# A fitted model's guesses

[an ML model of the study of adsorption in HSE06+D4 (starting from r²SCAN's structures)] W2Pd3 [R-3m, #166], (0001) face: H2O adsorption energy (HSE06+D4) = -0.40 eV
[ML-r²SCAN] HfPd2Zn3 [P4mm, #99], (110) face: E_ads(F) from r2SCAN = -2.05 eV
[an ML model of the study of adsorption in HSE06 (starting from r²SCAN's structures)] HfTiNiRh [F-43m], (100) surface: E_ads(F) from HSE06 = -2.35 eV
[ML-r²SCAN] BaPdZn [P4/nmm, #129], (112) face: E_ads(N) from r2SCAN = 0.17 eV